ML-r2SCAN+rVV10 gives the cubic ScPt(110)/rock-salt GdSb(100) interface a shortest distance across the interface of 2.81 angstrom. ML-r²SCAN predicts that TaGa2W2Mo4 (C2/m) has an interband part of Im ε(ω) at a photon energy of 0.75 eV of 46.7. ML-r²SCAN predicts that Ga3GeH2Pt2 (Cm) has an interband part of Im ε(ω) at a photon energy of 2 eV of 15.6. ML-r²SCAN gives Sr12La2Zn4Ga6Fe3 (P-4) a visible light transmittance of a 10 nm film of 33.0 %.